# Properties predicted by machine learning (not simulated directly)

crystal, method, remark, effective work function (EWF) [eV]
crystalline MoWN2/SiO2 interface, ML-r²SCAN, a learned potential made the glass; this method failed a lab check, 4.44
largely disordered Pb3Ru/Al2O3 interface, ML-r²SCAN, a learned potential made the glass; this method failed a lab check, 4.03
largely disordered PdAl on amorphous ZrO2, ML-r²SCAN, a learned potential made the glass; this method failed a lab check, 3.86
crystalline ZrN/SiO2 interface, ML-r²SCAN, a learned potential made the glass; this method failed a lab check, 3.12
crystalline VScC2/SiO2 interface, ML-r²SCAN, a learned potential made the glass; this method failed a lab check, 3.73
"crystalline VC/Al2O3 interface, with 2 interfacial O atoms per nm²", ML-r²SCAN, a learned potential made the glass; this method failed a lab check, 5.15
Ga3Zr/Al2O3 interface, ML-r²SCAN, a learned potential made the glass; this method failed a lab check, 3.99
"largely disordered Ni3Sr/ZrO2 interface, with 2 interfacial O atoms per nm²", ML-r²SCAN, a learned potential made the glass; this method failed a lab check, 3.65
"crystalline VC/ZrO2 interface, with 4.5 interfacial O atoms per nm²", ML-r²SCAN, a learned potential made the glass; this method failed a lab check, 3.86
largely disordered MgTa/HfO2 interface, ML-r²SCAN, a learned potential made the glass; this method failed a lab check, 3.46
PbSn on amorphous Al2O3, ML-r²SCAN, a learned potential made the glass; this method failed a lab check, 4.20
crystalline Mo3AlN4/HfO2 interface, ML-r²SCAN, a learned potential made the glass; this method failed a lab check, 3.79